Machine-learning estimates, not calculations

[ML-estimated r²SCAN+rVV10] Cmm2 V2MoO8(010) on I222 Ag2BaSnSe4(010): interface separation energy = 0.49 J/m^2
[ML-estimated r²SCAN+rVV10] Cu(001) on a C40-type VSi2(0001) substrate (remark: this method has passed no lab check, and failed one on pairs that react): work of interfacial separation per unit area = 3.36 J/m^2
[ML-estimated r²SCAN+rVV10] tetragonal GeO2(101)/KN3(112) interface: interface separation energy = 0.58 J/m^2
[ML-estimated r²SCAN+rVV10] hexagonal MoTe2(0001)/Cu2ZnSiS4(010) interface: interface separation energy = 0.37 J/m^2
[ML-estimated r²SCAN+rVV10] ThIr5(10-10)/MgMoN2(10-10) interface (remark: this method failed a lab check: work of separation): interface separation energy = 2.59 J/m^2
[ML-estimated r²SCAN+rVV10] ThNi2(10-11)/NbRh3(100) interface: interface separation energy = 4.15 J/m^2
[ML-estimated r²SCAN+rVV10] In(101) on KCl(001) (rock salt structure) (remark: this method failed a lab check: a work of adhesion's change between two substrates): work of interfacial separation per unit area = 0.24 J/m^2
[ML-estimated r²SCAN+rVV10] MoN(10-11)/NiB(110) interface: interface separation energy = 3.75 J/m^2
[ML-estimated r²SCAN+rVV10] Ni3Sn4(100)/BaPd(010) interface: interface separation energy = 1.64 J/m^2
[ML-estimated r²SCAN+rVV10] Mo2N(101)/ZnSnSb2(110) interface (remark: this method failed a lab check: work of separation): interface separation energy = 3.05 J/m^2
[ML-estimated r²SCAN+rVV10] Be(0001) on a MnP-type NiGe(111) substrate (remark: this method has passed no lab check, and failed one on pairs that react): work of interfacial separation per unit area = 2.3 J/m^2
[ML-estimated r²SCAN+rVV10] RbLaO2(0001)/cubic GeTe(111) interface: interface separation energy = 0.34 J/m^2
[ML-estimated r²SCAN+rVV10] FeRh(110)/Nb2B3(111) interface: interface separation energy = 3.87 J/m^2
[ML-estimated r²SCAN+rVV10] I4/mmm Pt2Si(100) on I4/mcm Ta2Si(101): interface separation energy = 4.01 J/m^2
[ML-estimated r²SCAN+rVV10] hexagonal NbN(10-10)/ScAlN2(010) [wurtzite (10-10)] interface (remark: this method failed a lab check: work of separation): interface separation energy = 2.18 J/m^2
[ML-estimated r²SCAN+rVV10] WSe2(0001)/hexagonal CuAlO2(10-10) interface: interface separation energy = 0.33 J/m^2
[ML-estimated r²SCAN+rVV10] P21/m TaSe3(10-2) on Im-3m Mo(100): interface separation energy = 2.56 J/m^2
[ML-estimated r²SCAN+rVV10] Ti6Ge5(110)/TiGe2(111) interface: interface separation energy = 3.15 J/m^2
[ML-estimated r²SCAN+rVV10] TmIn3(111)/ZrS2(0001) interface (remark: this method failed a lab check: work of separation): interface separation energy = 0.95 J/m^2
[ML-estimated r²SCAN+rVV10] Nb(110)/Cs2P3(001) interface (remark: this method failed a lab check: work of separation): interface separation energy = 0.34 J/m^2
[ML-estimated r²SCAN+rVV10] Pm-3m RuAl(100) on Fm-3m Ni(100): interface separation energy = 4.67 J/m^2
[ML-estimated r²SCAN+rVV10] hexagonal GaN(11-20)/ZrSe3(001) interface: interface separation energy = 0.36 J/m^2
[ML-estimated r²SCAN+rVV10] RuO2(110)/Li3P(0001) interface (remark: this method failed a lab check: work of separation): interface separation energy = 1.32 J/m^2
[ML-estimated r²SCAN+rVV10] CuAu3(110)/LaZn5(10-10) interface: interface separation energy = 3.5 J/m^2